Surrogate-model predictions

| Formula | Functional | Remark | Work of separation [J/m²] |
|---|---|---|---|
| LaCd (100)/MgAs4 (101) junction | ML-estimated r2SCAN+rVV10 | this method failed a lab check: work of separation | 2.7 |
| Ac (100)/Ru (0001) junction | ML-estimated r2SCAN+rVV10 | - | 3.1 |
| I4/mmm HfH2(112) on Pnma Ir2Si(001) | ML-estimated r2SCAN+rVV10 | - | 3.5 |
| R-3 La4Ti3O12(0001) on P-3m1 Ba5Ta4O15(0001) | ML-estimated r2SCAN+rVV10 | - | 1.6 |
| P63mc CdS(10-10) on R-3m CsICl2(10-11) | ML-estimated r2SCAN+rVV10 | - | 0.4 |
| TiC (100)/Gd2BiO2 (101) junction | ML-estimated r2SCAN+rVV10 | - | 1.7 |
| Pm-3m TbMg(111) on P-3m1 Hf2N2S(0001) | ML-estimated r2SCAN+rVV10 | this method failed a lab check: work of separation | 1.9 |
| AgMg (110)/Ti-terminated Ti2AlN (0001) stack | ML-estimated r2SCAN+rVV10 | this method has passed no lab check, and failed one on pairs that react | 3.3 |
| TaN (10-10) (P-62m)/TiRu (100) junction | ML-estimated r2SCAN+rVV10 | - | 4.5 |
| BaPd (010)/V6C5 (0001) junction | ML-estimated r2SCAN+rVV10 | - | 1.8 |
| Nb5Si3 (110)/fcc Co (110) junction | ML-estimated r2SCAN+rVV10 | - | 4.3 |
| I4/mcm Zr2Ni(110) on P-31m SrSb2O6(11-20) | ML-estimated r2SCAN+rVV10 | this method failed a lab check: work of separation | 4.8 |
| TaNi2 (001)/TaON (100) junction | ML-estimated r2SCAN+rVV10 | this method failed a lab check: work of separation | 1.8 |
| CuAl2 (211)/RuAl2 (111) junction | ML-estimated r2SCAN+rVV10 | this method failed a lab check: work of separation | 2.6 |
| Pnma PtGe(001) on C2/m NbTe2(10-1) | ML-estimated r2SCAN+rVV10 | - | 0.5 |
| Pnma Ni3B(001) on Fm-3m Cu(110) | ML-estimated r2SCAN+rVV10 | - | 3.7 |